Cu6GeP (Fm-3m, No. 225)
functional: ML-LDA
estimated bandgap energy: 0.00 eV

AlGa3Ni3Au (P4/mmm, No. 123)
functional: ML-r²SCAN
electron-phonon resistivity at 300 K: 12.9 μΩ·cm

HfSn2O6 (I4cm)
functional: ML-r2SCAN+rVV10
electron effective mass m*: 0.33 m_0

a-Al0.65B0.35O1.5
functional: ML-r²SCAN
remark: a learned potential made the glass
ε(0): 6.74

RaLaGa3O7 (Cmm2)
functional: ML-r²SCAN
ΔE_f: -2.63 eV/atom

MoNb2AlC2 (P63/mmc)
functional: ML-r²SCAN
ħω_p (r²SCAN): 3.93 eV

a-Zn0.52Ge0.32Sn0.16O1.48
functional: ML-r2SCAN+rVV10
remark: a learned potential made the glass
mass density: 5.38 g/cm3

Ba5NiMo4O18 (C2)
functional: ML-r²SCAN
high-frequency dielectric constant ε_∞ (r2SCAN): 4.40

MgZrN2 (I4_1/amd, No. 141), cobalt-on-magnesium substitution
functional: ML-r2SCAN with HSE06 band edges
remark: further charges may be stable
acceptor ionization energy (0/1−): 1.59 eV

Sr3Ca/alumina, with 7 O/nm² at the interface
functional: ML-r²SCAN
remark: a learned potential made the glass
unrelaxed W_sep: 2.41 J/m^2

nickel disilicide (111) (Fm-3m)/cadmium selenide (110) (F-43m) stack
functional: ML-r2SCAN+rVV10
remark: this method failed a lab check
separation work: 0.73 J/m^2

YVCo3 (P-3m1)
functional: ML-r²SCAN
ΔE_f: -0.03 eV/atom